| Formula | Symmetry | Theory | Intraband plasma frequency [eV] |
|---|---|---|---|
| LaBi2PdRh2Au4 | P4/nmm | ML-r²SCAN | 3.72 |